According to ML-r2SCAN+U, monoclinic Ca7 Cr1 Fe7 Mn1 O48 Pt16 [Cc, #9] has a ΔH_f of -1.54 eV atom⁻¹. At the ML-r2SCAN+rVV10 with HSE06 band edges level, Pm-3m MgPd(110) on Pnma SrGd2O4(001) (remark: this method failed a lab check; 4f levels left out) shows a Schottky barrier height for electrons of 1.65 eV. At the ML-r2SCAN with HSE06's shift level, amorphous Sr86N11Ba3 oxide (remark: a learned potential made the glass; this method failed a lab check) shows an estimated optical gap E_opt from Tauc extrapolation of 3.38 eV. At the ML-r2SCAN+rVV10 with HSE06 band edges level, P6₃/mmc AuSn(10-11) deposited on Fm-3m Mg₂Si(110) (remark: this method failed a lab check) shows a Schottky barrier height for electrons of 0.18 eV. At the ML-r2SCAN+rVV10 with HSE06 band edges level, an I4/mmm Ba₄Sb₂O(001)/Pnma BaBr₂(001) stack shows a valence band offset of the film with respect to the substrate of 3.17 eV. At the ML-HSEsol level, trigonal O6 Si2 Zr1 [P-31m, #162] shows a ΔH_f of -3.12 eV atom⁻¹. According to an ML model of a dielectric-dependent hybrid+SOC, a SrSn₀.₂₅Hf₀.₇₅O₃/SrSnO₃ heterostructure, pseudomorphic on PbHfO₃(001) (remark: this method failed a lab check) has a conduction band offset of the second layer with respect to the first layer of -2.63 eV. According to ML-r2SCAN+rVV10, glassy Hf₀.₉₄Ba₀.₀₆O₁.₉₄ (remark: a learned potential made the glass) has an elastic modulus (E) of 138 GPa. According to ML-HSE06+SOC, an In₀.₁₂₅Al₀.₄₃₇₅Ga₀.₄₃₇₅As/In₀.₃₇₅Ga₀.₆₂₅As₀.₂₅P₀.₇₅ heterostructure, pseudomorphic on GaAs(110) (remark: this method failed a lab check) has a conduction band offset of the second layer with respect to the first layer of -0.19 eV. According to ML-DFT-r2SCAN, the (001) surface plane of monoclinic Ge2 Ru1 Tb2 [C2/m, #12] has an E_ads(O) from r2SCAN of -1.87 eV. According to ML-r2SCAN+U and HSE06, rhombohedral Ca2 O6 Ta1 V1 [R3, #146] has a high-frequency relative permittivity of 4.35. According to ML-DFT-r2SCAN, the (102) surface of Ba2VMoO6 [Amm2] has a surface energy per unit area of 1.13 J m⁻². According to ML-DFT-HSE06, Ca10(PO4)6S [P-3] has a high-frequency relative permittivity of 2.84. According to ML-DFT-r2SCAN, rhombohedral Ga2 In6 P5 Rh6 Sr2 [R-3m, #166] has a ΔH_f of -0.68 eV atom⁻¹. At the ML-r2SCAN with HSE06 band edges level, LaPd₃/Ge(111) (remark: this method failed a lab check) shows a Schottky barrier height for electrons of 0.59 eV. At the ML-r2SCAN on a learned potential's paths level, migration of the manganese vacancy in tetragonal manganous fluoride [P4₂/mnm, #136] (ion charge: 2, path: the easiest) shows a migration energy of 0.80 eV. At the ML-r2SCAN+D3 level, glassy Ge₃₁Sb₅Se₄₉Te₁₅ (remark: a learned potential made the glass) shows a ΔE_f of -0.12 eV atom⁻¹. According to ML-r2SCAN+rVV10 with HSE06 band edges, an Immm CsO(010)/C2/c YNbO₄(22-1) stack, coincidence cell 2 has a valence band offset of the film with respect to the substrate of 2.79 eV. According to ML-DFT-HSE06, triclinic Li₂VF₅·H₂O [P-1, #2] has a high-frequency relative permittivity of 2.11. According to ML-DFT-r2SCAN, the Ru₃Cd/a-Al₂O₃ interface (remark: a learned potential made the glass) has a W_sep (unrelaxed) of 0.85 J m⁻². According to ML-HSE06+SOC, a GaAs/GaSb₀.₂₅P₀.₇₅ heterostructure, pseudomorphic on InP(001) (remark: this method failed a lab check) has a valence band offset of the first layer with respect to the second layer of -0.06 eV. According to ML-r2SCAN+rVV10, V(110) on N-ended Ta2N(−12−11) (ε-Fe2N structure) (remark: this method failed a lab check) has a separation work of 4.69 J m⁻². According to ML-DFT-r2SCAN, MoAg on amorphous HfO2 with 7 O/nm² between them (remark: a learned potential made the glass; this method failed a lab check) has a WF_eff of 4.98 eV. According to ML-DFT-r2SCAN, trigonal Ge1 Li1 Se1 [P-3m1, #164] has a modulus of elasticity in shear of 17.4 GPa.